Learned estimates of DFT results for materials that may not exist:

ML-r²SCAN run on Ca2Rb3RuO6 (C2/m), at 300 K finished: lattice thermal conductivity in 100 nm grains = 2.7 W/(m K)
ML-r²SCAN run on KMg4(PO4)3 (P-1), at 300 K finished: lattice thermal conductivity in 100 nm grains = 2.6 W/(m K)
ML-r2SCAN+rVV10 run on BaSnOS (Pnma), at 300 K finished: lattice thermal conductivity in 100 nm grains = 1.7 W/(m K)
ML-r²SCAN run on Al3Cr2Hg10B3Sb2Se20 (P1), at 300 K finished: lattice thermal conductivity in 100 nm grains = 0.38 W/(m K)
ML-r2SCAN+rVV10 run on In2Ag3Br3Cl6 (P4/mmm), at 300 K finished: lattice thermal conductivity in 100 nm grains = 0.5 W/(m K)
ML-r²SCAN run on sodium tetrafluoroaurate(III) (I4/mcm), at 300 K finished: lattice thermal conductivity in 100 nm grains = 1.3 W/(m K)
ML-r2SCAN+rVV10 run on Pd(PF6)2 (P-1), at 300 K finished: lattice thermal conductivity in 100 nm grains = 1.2 W/(m K)
ML-r²SCAN run on ZnGdO(BO3) (Ama2), at 300 K finished: lattice thermal conductivity in 100 nm grains = 2.0 W/(m K)